Estimates, from a fitted model

# ML-estimated band gap [electronvolts]; ML-estimated formation enthalpy [eV/atom]
Hf0.3CsW1.7O6, 3.45 -2.4
MnTe8.73Se0.27, 0.66 -0.10
WV2GdNdO11, 3.15 -2.9
CaB3O8, 5.80 -2.2
ScAgTe2, 0.79 -0.9
W2TbKO8, 4.27 -2.7
CdSbS2Br0.3Cl0.7 (C2/m, No. 12), 2.16 -0.66
VMgLa2O6, 1.05 -3.4
Pr0.58Lu0.42VO4, 3.41 -3.1
SbSeGa, 1.30 -0.49
ZnLiAsS4, 2.60 -0.69
Cr6Zn3La3Rb5S19, 1.71 -1.4
PtCu2MgS4, 1.39 -0.63
Ag3EuS7SiTa, 1.90 -1.0
Tb0.09Bi0.91VO4, 2.63 -2.1
Cs2TeSe2, 1.36 -1.0
Hg5Tl2GeSe8, 1.38 -0.28
Sr1.3Ca0.7CoOsO6, 0.36 -2.2
Rb2Sn(PS3)2, 2.67 -0.79
Cs2AgBi0.66Sb0.34Br6, 2.14 -1.2
Pb6SnCo3S3O20, 2.92 -1.5
CaFeBiO4, 2.09 -2.0
Cd0.5In2.25Ag0.25Te3O, 0.97 -0.67
Cs0.09K2.91GeTe3, 1.89 -0.9